Estimates for ideal, clean interfaces

Q: What does ML-estimated r2SCAN+rVV10 give for cubic strontium oxide (100) grown on cubic magnesium selenide (100)?
A: The work of separation is 0.5 J/m².

Task: estimate the ML-estimated r2SCAN+rVV10 result for I41/amd MoB(001) on Fm-3m PbS(100) (remark: this method failed a lab check: work of separation).
Answer: work of separation 1.4 J/m²

Q: What does ML-estimated r2SCAN+rVV10 give for tetragonal MnPd(110) grown on cubic gallium arsenide (111)B (remark: this method failed a lab check: work of separation)?
A: The work of separation is 2.1 J/m².

Task: estimate the ML-estimated r2SCAN+rVV10 result for tetragonal BST50(110) [perovskite (100)] grown on cubic sodium selenide (111).
Answer: work of separation 1 J/m²

Task: estimate the ML-estimated r2SCAN+rVV10 result for cubic vanadium dihydride (110) grown on rhombohedral Zr3O(10-11).
Answer: work of separation 2.7 J/m²

Task: estimate the ML-estimated r2SCAN+rVV10 result for Pm-3m TiRu(100) on P-3m1 Sb2Te(0001).
Answer: work of separation 2.4 J/m²

Q: What does ML-estimated r2SCAN+rVV10 give for orthorhombic silicon diselenide (110) grown on rhombohedral tellurium trioxide (01-12)?
A: The work of separation is 0.6 J/m².

Q: What does ML-estimated r2SCAN+rVV10 give for tetragonal TaNi2(001) grown on tetragonal niobium phosphide (001)?
A: The work of separation is 4.4 J/m².

Task: estimate the ML-estimated r2SCAN+rVV10 result for cubic SiGe(110) grown on cubic rubidium selenide (110).
Answer: work of separation 0.8 J/m²

Q: What does ML-estimated r2SCAN+rVV10 give for Ni(001) on Si-ended Ti3SiC2(0001) (312 MAX structure) (remark: this method has passed no lab check, and failed one on pairs that react)?
A: The work of separation is 5.1 J/m².

Q: What does ML-estimated r2SCAN+rVV10 give for orthorhombic FeAl6(001) grown on tetragonal Cr5B3(112)?
A: The work of separation is 4.3 J/m².

Task: estimate the ML-estimated r2SCAN+rVV10 result for cubic lead(111) grown on tetragonal zirconia(101) (remark: this method failed a lab check: work of separation).
Answer: work of separation 0.6 J/m²

Task: estimate the ML-estimated r2SCAN+rVV10 result for rhombohedral PtTe(0001) grown on cubic rubidium hexachloroplatinate (110) (remark: this method failed a lab check: work of separation).
Answer: work of separation 0.2 J/m²

Q: What does ML-estimated r2SCAN+rVV10 give for orthorhombic platinum dioxide (100) grown on cubic potassium chloride (110)?
A: The work of separation is 1 J/m².

Task: estimate the ML-estimated r2SCAN+rVV10 result for the barium(110)–disilicon dinitride oxide (010) interface (remark: this method failed its lab check).
Answer: work of separation 2.2 J/m²

Q: What does ML-estimated r2SCAN+rVV10 give for cubic indium phosphide (111)A grown on orthorhombic RuAl2(001)?
A: The work of separation is 1.8 J/m².

Q: What does ML-estimated r2SCAN+rVV10 give for cubic ScNi2(110) grown on cubic barium stannate (110) (remark: this method failed a lab check: work of separation)?
A: The work of separation is 3.2 J/m².

Q: What does ML-estimated r2SCAN+rVV10 give for cubic tantalum(111) grown on hexagonal niobium diselenide (0001)?
A: The work of separation is 2.6 J/m².

Task: estimate the ML-estimated r2SCAN+rVV10 result for Im-3m Na(111) on R-3m Pt3Te4(0001).
Answer: work of separation 0.9 J/m²

Q: What does ML-estimated r2SCAN+rVV10 give for tetragonal iron platinum (001) grown on hexagonal titanium(0001)?
A: The work of separation is 6.1 J/m².

Q: What does ML-estimated r2SCAN+rVV10 give for cubic dirhodium phosphide (100) grown on orthorhombic AlInN2(110) [wurtzite (10-10)] (remark: this method failed a lab check: work of separation)?
A: The work of separation is 3 J/m².

Q: What does ML-estimated r2SCAN+rVV10 give for orthorhombic Cu2SnTe3(010) grown on cubic germanium telluride (111) (remark: this method failed a lab check: work of separation)?
A: The work of separation is 0.4 J/m².

Q: What does ML-estimated r2SCAN+rVV10 give for orthorhombic ditungsten carbide (111) grown on orthorhombic calcium hydride (100) (remark: this method failed a lab check: work of separation)?
A: The work of separation is 2.4 J/m².

Task: estimate the ML-estimated r2SCAN+rVV10 result for tetragonal Y2BiO2(001) grown on tetragonal hafnium oxide (100) (remark: this method failed a lab check: work of separation).
Answer: work of separation 1.6 J/m²

Task: estimate the ML-estimated r2SCAN+rVV10 result for monoclinic niobium diantimonide (20-1) grown on tetragonal Pd4Se(001).
Answer: work of separation 2.8 J/m²

Task: estimate the ML-estimated r2SCAN+rVV10 result for the rhodium(001)–potassium bromide (001) interface (remark: this method failed a lab check: a work of adhesion's change between two substrates).
Answer: work of separation 0.6 J/m²

Q: What does ML-estimated r2SCAN+rVV10 give for the cadmium(0001)–nickel disilicide (111) interface (remark: this method has passed no lab check, and failed one on pairs that react)?
A: The work of separation is 1.3 J/m².

Task: estimate the ML-estimated r2SCAN+rVV10 result for cubic rubidium hydride (100) grown on tetragonal lead titanate (210).
Answer: work of separation 1.2 J/m²

Task: estimate the ML-estimated r2SCAN+rVV10 result for cubic ZrRu(111) grown on cubic terbium arsenide (100).
Answer: work of separation 2.7 J/m²

Q: What does ML-estimated r2SCAN+rVV10 give for Pm-3m UO3(100) on Fm-3m Ba2MgWO6(100)?
A: The work of separation is 2 J/m².

Q: What does ML-estimated r2SCAN+rVV10 give for hexagonal magnesium(10-11) grown on orthorhombic gadolinium scandate (001) (remark: this method failed a lab check: work of separation)?
A: The work of separation is 1.1 J/m².

Task: estimate the ML-estimated r2SCAN+rVV10 result for cubic niobium(110) grown on cubic NdPt2(110).
Answer: work of separation 3.9 J/m²